Rough figures, taken from calculations and perturbed at random.

The approximate r²SCAN (Ansatz, relaxing) segregation energy normalised per defect for a Σ9(114) grain boundary in W with C in hole 1, in a 2-fold cell is -2.7 eV.
Checked the approximate r²SCAN (Ansatz, relaxing) segregation energy normalised per defect for a (10-12) grain boundary in Ru with a vacancy at the tight site in a 3-fold supercell and got -1.6 eV.
The predicted segregation energy normalised per defect for a Σ9(114) grain boundary in Cu with S at interstitial site 1, using approximate r2SCAN meta-GGA, is 0.00 eV.
Note on a Σ5(310) grain boundary in copper with carbon occupying interstice 1 and oxygen replacing the host atom at the spacious site: segregation energy normalised per defect with approximate r²SCAN (VASP, on a learned potential's structure, cutoff ev: 450, mesh ang: 32) is -1.06 eV.
The value we adopt for the approximate r²SCAN (VASP, on a learned potential's structure, coarse mesh) segregation energy normalised per defect of a Σ = 13 (134) rhodium grain boundary with F inserted into interstice 2 is -2.43 eV.
With approximate r²SCAN (Ansatz, relaxing), the segregation energy normalised per defect for a Σ5 twist (100) grain boundary in Cu with S in hole 1 and S for its tight atom is about -0.30 eV.
